Estimated by a model fitted to DFT

We ran ML-predicted HSE06 on a pair made of the Cu interstitial and O-site C (Cu_i–C_O) in o-HfO2 [Pca2_1] (remark: shallow levels aren't counted) and found that its (+3/+1) thermodynamic transition level above the valence band edge is 2.73 eV.
When Si on Ga's site next to Zn on Ga's site in CuAu-I ordered InGaAs2 [P-4m2] (an ordered alloy) is calculated with estimated HSE06, the pairing energy (positive means attraction) for neutral pair from neutral constituents is 0.92 eV.